# Values estimated by a neural network for known or invented materials

In₀.₀₆₂₅Al₀.₀₆₂₅Ga₀.₈₇₅N/AlGaN (Al content 56.25%) heterostructure grown on Al₀.₃₇₅Ga₀.₆₂₅N(0001); ML-HSE06+SOC (remark: this method failed a lab check); Ev(In₀.₀₆₂₅Al₀.₀₆₂₅Ga₀.₈₇₅N) - Ev(Al₀.₅₆₂₅Ga₀.₄₃₇₅N): 0.48 eV
indium phosphide/In₀.₈₇₅Ga₀.₁₂₅As₀.₅P₀.₅ heterostructure grown on GaAs(110); ML-HSE06+SOC (remark: this method failed a lab check); Ev(InP) - Ev(In₀.₈₇₅Ga₀.₁₂₅As₀.₅P₀.₅): -0.31 eV
gallium antimonide/MgSeTe (Te content 31.25%) heterostructure grown on ZnTe(001); ML-HSE06+SOC (remark: this method failed a lab check); Ev(GaSb) - Ev(MgSe₀.₆₈₇₅Te₀.₃₁₂₅): 1.84 eV
Hg₀.₆₈₇₅Zn₀.₃₁₂₅Se₀.₁₂₅Te₀.₈₇₅/cadmium telluride heterostructure grown on CdTe(110); ML-HSE06+SOC (remark: this method failed a lab check); Ev(Hg₀.₆₈₇₅Zn₀.₃₁₂₅Se₀.₁₂₅Te₀.₈₇₅) - Ev(CdTe): 0.35 eV
SiGe (Ge content 28.125%)/SiGe (Ge content 43.75%) heterostructure grown on Si(001); ML-HSE06+SOC (remark: this method failed a lab check); Ev(Si₀.₇₁₈₇₅Ge₀.₂₈₁₂₅) - Ev(Si₀.₅₆₂₅Ge₀.₄₃₇₅): -0.16 eV
Ge0.875Sn0.125/Si0.84375Ge0.15625 on Si0.25Ge0.75(001); ML-HSE06+SOC (remark: this method failed a lab check); Ev(Ge₀.₈₇₅Sn₀.₁₂₅) - Ev(Si₀.₈₄₃₇₅Ge₀.₁₅₆₂₅): 0.84 eV
cadmium selenide/In₀.₆₂₅Ga₀.₃₇₅As₀.₈₁₂₅P₀.₁₈₇₅ heterostructure grown on InP(001); ML-HSE06+SOC (remark: this method failed a lab check); Ev(CdSe) - Ev(In₀.₆₂₅Ga₀.₃₇₅As₀.₈₁₂₅P₀.₁₈₇₅): -0.64 eV
gallium nitride/Mg₀.₁₂₅Cd₀.₁₂₅Zn₀.₇₅O heterostructure grown on ZnO(101̄0); ML-HSE06+SOC (remark: this method failed a lab check); Ev(GaN) - Ev(Mg₀.₁₂₅Cd₀.₁₂₅Zn₀.₇₅O): 0.06 eV
AlAsSb (Sb content 31.25%)/SiGe (Ge content 6.25%) heterostructure grown on InP(110); ML-HSE06+SOC (remark: this method failed a lab check); Ev(AlAs₀.₆₈₇₅Sb₀.₃₁₂₅) - Ev(Si₀.₉₃₇₅Ge₀.₀₆₂₅): -0.25 eV
AlAs0.5P0.5/In0.3125Al0.6875As0.3125P0.6875 on Al0.75Ga0.25As(001); ML-HSE06+SOC (remark: this method failed a lab check); Ev(AlAs₀.₅P₀.₅) - Ev(In₀.₃₁₂₅Al₀.₆₈₇₅As₀.₃₁₂₅P₀.₆₈₇₅): -0.06 eV
In₀.₁₈₇₅Ga₀.₈₁₂₅P₀.₈₁₂₅Sb₀.₁₈₇₅/SiSn (Sn content 12.5%) heterostructure grown on Si₀.₇₅Ge₀.₂₅(001); ML-HSE06+SOC (remark: this method failed a lab check); Ev(In₀.₁₈₇₅Ga₀.₈₁₂₅P₀.₈₁₂₅Sb₀.₁₈₇₅) - Ev(Si₀.₈₇₅Sn₀.₁₂₅): -0.02 eV
cadmium selenide/Zn₀.₉₃₇₅Mg₀.₀₆₂₅Se₀.₄₃₇₅Te₀.₅₆₂₅ heterostructure grown on InP(001); ML-HSE06+SOC (remark: this method failed a lab check); Ev(CdSe) - Ev(Zn₀.₉₃₇₅Mg₀.₀₆₂₅Se₀.₄₃₇₅Te₀.₅₆₂₅): -0.46 eV
HgCdS (Hg content 50%)/GaAsSb (Sb content 75%) heterostructure grown on In₀.₁₂₅Ga₀.₈₇₅Sb(001); ML-HSE06+SOC (remark: this method failed a lab check); Ev(Hg₀.₅Cd₀.₅S) - Ev(GaAs₀.₂₅Sb₀.₇₅): -1.20 eV
GeSn (Sn content 6.25%)/aluminum arsenide heterostructure grown on Ge₀.₉₀₆₂₅Sn₀.₀₉₃₇₅(001); ML-HSE06+SOC (remark: this method failed a lab check); Ev(Ge₀.₉₃₇₅Sn₀.₀₆₂₅) - Ev(AlAs): 1.20 eV
Al₀.₆₂₅Ga₀.₃₇₅As₀.₃₁₂₅P₀.₆₈₇₅/aluminum arsenide heterostructure grown on GaAs(110); ML-HSE06+SOC (remark: this method failed a lab check); Ev(Al₀.₆₂₅Ga₀.₃₇₅As₀.₃₁₂₅P₀.₆₈₇₅) - Ev(AlAs): 0.00 eV
Si₀.₇₅Ge₀.₁₈₇₅Sn₀.₀₆₂₅/ZnCdS (Zn content 12.5%) heterostructure grown on Si₀.₅Ge₀.₅(001); ML-HSE06+SOC (remark: this method failed a lab check); Ev(Si₀.₇₅Ge₀.₁₈₇₅Sn₀.₀₆₂₅) - Ev(Zn₀.₁₂₅Cd₀.₈₇₅S): 1.37 eV
In0.3125Al0.5Ga0.1875As/Al0.6875Ga0.3125P0.25Sb0.75 on InP(001); ML-HSE06+SOC (remark: this method failed a lab check); Ev(In₀.₃₁₂₅Al₀.₅Ga₀.₁₈₇₅As) - Ev(Al₀.₆₈₇₅Ga₀.₃₁₂₅P₀.₂₅Sb₀.₇₅): -0.52 eV
AlAsSb (Sb content 62.5%)/MgSeTe (Te content 25%) heterostructure grown on InP(001); ML-HSE06+SOC (remark: this method failed a lab check); Ev(AlAs₀.₃₇₅Sb₀.₆₂₅) - Ev(MgSe₀.₇₅Te₀.₂₅): 1.50 eV
GaAsSb (Sb content 87.5%)/indium arsenide heterostructure grown on AlAs(001); ML-HSE06+SOC (remark: this method failed a lab check); Ev(GaAs₀.₁₂₅Sb₀.₈₇₅) - Ev(InAs): 0.67 eV
CdMgS (Cd content 6.25%)/In₀.₈₁₂₅Ga₀.₁₈₇₅As₀.₅P₀.₅ heterostructure grown on InP(001); ML-HSE06+SOC (remark: this method failed a lab check); Ev(Cd₀.₀₆₂₅Mg₀.₉₃₇₅S) - Ev(In₀.₈₁₂₅Ga₀.₁₈₇₅As₀.₅P₀.₅): -1.92 eV
gallium antimonide/Hg₀.₃₁₂₅Zn₀.₆₈₇₅Se₀.₁₂₅Te₀.₈₇₅ heterostructure grown on In₀.₃₁₂₅Ga₀.₆₈₇₅Sb(110); ML-HSE06+SOC (remark: this method failed a lab check); Ev(GaSb) - Ev(Hg₀.₃₁₂₅Zn₀.₆₈₇₅Se₀.₁₂₅Te₀.₈₇₅): 0.60 eV
MgS/AlP on GaAs(001); ML-HSE06+SOC (remark: this method failed a lab check); Ev(MgS) - Ev(AlP): -1.82 eV
Hg0.5625Cd0.3125Mg0.125Te/InAs on InAs0.4375Sb0.5625(001); ML-HSE06+SOC (remark: this method failed a lab check); Ev(Hg₀.₅₆₂₅Cd₀.₃₁₂₅Mg₀.₁₂₅Te) - Ev(InAs): 0.02 eV
GaAsSb (Sb content 87.5%)/GaAsP (P content 18.75%) heterostructure grown on InP(110); ML-HSE06+SOC (remark: this method failed a lab check); Ev(GaAs₀.₁₂₅Sb₀.₈₇₅) - Ev(GaAs₀.₈₁₂₅P₀.₁₈₇₅): 0.69 eV
ZnSTe (Te content 75%)/InAsP (P content 25%) heterostructure grown on In₀.₆₂₅Al₀.₃₇₅As(001); ML-HSE06+SOC (remark: this method failed a lab check); Ev(ZnS₀.₂₅Te₀.₇₅) - Ev(InAs₀.₇₅P₀.₂₅): -0.16 eV
In0.3125Ga0.6875As0.75Sb0.25/InP on GaAs(110); ML-HSE06+SOC (remark: this method failed a lab check); Ev(In₀.₃₁₂₅Ga₀.₆₈₇₅As₀.₇₅Sb₀.₂₅) - Ev(InP): 0.78 eV
AlAsP (P content 68.75%)/InAlP (In content 87.5%) heterostructure grown on GaP(110); ML-HSE06+SOC (remark: this method failed a lab check); Ev(AlAs₀.₃₁₂₅P₀.₆₈₇₅) - Ev(In₀.₈₇₅Al₀.₁₂₅P): -0.63 eV
In0.1875Al0.75Ga0.0625N/Al0.5Ga0.5N on GaN(0001); ML-HSE06+SOC (remark: this method failed a lab check); Ev(In₀.₁₈₇₅Al₀.₇₅Ga₀.₀₆₂₅N) - Ev(Al₀.₅Ga₀.₅N): 0.01 eV
Al0.375Ga0.625P/In0.25Al0.75As0.375P0.625 on InP(110); ML-HSE06+SOC (remark: this method failed a lab check); Ev(Al₀.₃₇₅Ga₀.₆₂₅P) - Ev(In₀.₂₅Al₀.₇₅As₀.₃₇₅P₀.₆₂₅): 0.17 eV
In0.875Ga0.125As/In0.8125Ga0.1875As0.5625P0.4375 on InP(001); ML-HSE06+SOC (remark: this method failed a lab check); Ev(In₀.₈₇₅Ga₀.₁₂₅As) - Ev(In₀.₈₁₂₅Ga₀.₁₈₇₅As₀.₅₆₂₅P₀.₄₃₇₅): 0.26 eV
InGaAs (In content 25%)/CdMgS (Cd content 62.5%) heterostructure grown on GaP₀.₃₁₂₅Sb₀.₆₈₇₅(001); ML-HSE06+SOC (remark: this method failed a lab check); Ev(In₀.₂₅Ga₀.₇₅As) - Ev(Cd₀.₆₂₅Mg₀.₃₇₅S): 1.73 eV
aluminum phosphide/cadmium sulfide heterostructure grown on Hg₀.₀₆₂₅Zn₀.₉₃₇₅Te(001); ML-HSE06+SOC (remark: this method failed a lab check); Ev(AlP) - Ev(CdS): 0.83 eV